Surrogate-model predictions

| Compound | Method | Remark | Work of separation W_sep [J m-2] |
|---|---|---|---|
| NiAl(110) [Pm3̄m]/ZrO₂(111) [Fm3̄m] interface | ML-predicted r²SCAN+rVV10 | this method failed a lab check: work of separation | 0.91 |
| Sr₃BiN(110) [Pm3̄m]/LaAlO₃(112̄0) [R3̄c] interface | ML-predicted r²SCAN+rVV10 | - | 1.07 |
| MoGe₂(100) [Pnma]/Y₄C₅(010) [Pbam] interface | ML-predicted r²SCAN+rVV10 | - | 2.21 |
| CsPbBr₃(100) [Pm3̄m]/Ba₂ZnO₃(001) [C2/c] interface | ML-predicted r²SCAN+rVV10 | - | 1.12 |